Estimates from a network trained on simulations for possibly hypothetical materials:

## FrNO2 [P3121], at 300 K
ML-r²SCAN+U results
κ_lat without phonon-isotope scattering: 0.88 W/(m K)